Output of a DFT surrogate for possibly hypothetical materials (not calculations):

Ta₂MgKS₄I (space group P6̄c2) by ML-HSE06 => predicted smallest direct band-gap energy Eg,dir 1.43 eV
Zn₁₄AuAg (space group Amm2) by ML-r2SCAN => modulus of elasticity 102 GPa
GaP(100) deposited on YScO₃(110) by ML-r²SCAN+rVV10 => closest atomic contact across the interface 1.87 angstrom
Ti4GaC2B (space group P-6m2) by ML-r2SCAN => calculated density 4.99 g cm⁻³